Machine-learning estimates, not calculations

According to estimated HSE06, the nearest-neighbour pair of the F_i defect and Cu at an interstitial site in Hf0.5Zr0.5O2 in hafnia's polar orthorhombic form, with Hf and Zr in alternate (001) planes has a binding energy (positive if they attract) (Cu_i(+2) + F_i(0) → Cu_i–F_i(+2)) of 0.41 eV. According to estimated HSE06, one W atom in place of a host In atom adjacent to P on the O sublattice in c-In2O3 has a binding energy (positive if they attract) (P_O(+3) + W_In(+3) → P_O–W_In(+6)) of -2.39 eV. According to ML-estimated HSE, Ga on Si's site next to vanadium (V, which isn't a vacancy) on Si's site in 4H-SiC (P63mc) has a binding energy for Fermi level at the conduction band minimum (> 0 is attractive) of -0.48 eV. According to ML-HSE06, Bi substituting for Si in the first coordination shell of substitutional Cl on the Si site in diamond cubic Si has a binding energy, neutral complex from neutral partners of 1.62 eV. At the surrogate HSE06 level, substitutional Zr on the Cd site paired with an interstitial H atom at nearest-neighbour distance in zinc-blende CdTe shows a binding energy with pair and constituents neutral of 1.34 eV. At the ML-HSE06 level, C on the Ge sublattice next to the O monovacancy in rutile GeO2 (P42/mnm) shows an association energy for C_Ge(0) + v_O(+2) → C_Ge–v_O(+2) of 1.57 eV. According to ML-estimated HSE06, sodium at a gallium site paired with an O_As substitution in zinc-blende GaAs (F-43m) has a binding energy associated with Na_Ga(-1) + O_As(+1) → Na_Ga–O_As(0) of 1.82 eV. According to estimated HSE06, a nearest-neighbor pair of Sc in place of one Al atom and Nb at an Al site in θ-Al2O3 has a binding energy of the complex formed via Nb_Al(+1) + Sc_Al(0) → Nb_Al–Sc_Al(+1) of 0.13 eV. According to surrogate HSE06, the Au-on-Ge substitution immediately neighbouring interstitial Ge in diamond-cubic Ge (Fd-3m) has a binding energy associated with Au_Ge(-2) + Ge_i(+2) → Au_Ge–Ge_i(0) of 2.28 eV. According to ML-predicted HSE06, the C_Al-O_N complex in wurtzite AlN has a binding energy (positive if they attract) (C_Al(-1) + O_N(+1) → C_Al–O_N(0)) of 2.19 eV. At the estimated HSE06 level, a Ga atom occupying a Si site next to a Te atom occupying an O site in α-quartz SiO2 (P3221) shows a binding energy (positive if they attract) (Ga_Si(-1) + Te_O(+1) → Ga_Si–Te_O(0)) of 2.31 eV. At the estimated HSE06 level, the Al_Ga-Cl_N complex in wurtzite GaN shows a binding energy of the 0 complex of 0.15 eV.